# ML estimates for real and hypothetical materials (not calculations)

With ML-r2SCAN, we obtain for tetragonal Ca1 N2 Ti1 (I-42d, #122) a high-frequency dielectric constant ε_∞ (r2SCAN) of 6.38.